Compound  Symmetry  System  Method  Ionisation energy [eV]
SrTa6O16  Amm2  (010) surface, from the bulk band edges  ML-HSE06  7.26